1. 1L PtTe$_2$ on a Pb(110) electrode: ML-r2SCAN+rVV10 energy per unit area to separate the interface into unrelaxed slabs 0.55 J/m^2
2. monolayer PdSe2 on Ti2CCl2: ML-r2SCAN+rVV10 energy per unit area to separate the interface into unrelaxed slabs 0.22 J/m^2
3. 1L PbI$_2$ on a Mg(10$\bar{1}$0) electrode: ML-r2SCAN+rVV10 energy per unit area to separate the interface into unrelaxed slabs 0.21 J/m^2
4. 1L ZrS$_2$ on a TiTe$_2$ electrode: ML-r2SCAN+rVV10 energy per unit area to separate the interface into unrelaxed slabs 0.26 J/m^2